Surrogate-model predictions (not first-principles results).

Ta₃Ag gate on HfO₂
functional: ML-r2SCAN
remark: a learned potential made the glass
unrelaxed W_sep: 1.8 J/m²